Within ML-r2SCAN, Co3Sn2 [P4/mmm] is found to have a shear modulus of 59 GPa. monoclinic Cu3Pd2Ag4 [C2/m, #12] was studied in ML-r2SCAN, where its bulk modulus equals 135 GPa. Within ML-r²SCAN+rVV10 with HSE06 band edges, substitutional antimony on the germanium site in orthorhombic germanium disulfide [Fdd2, #43] (remark: further charges may be stable) is found to have a transition level above valence band (0/-1) of 2.03 eV. the (110) monoclinic K3Li3Ag3SbSe9 surface [Cc, #9] (from the bulk band edges) was studied in ML-r²SCAN+rVV10, where its ionization energy equals 4.85 eV.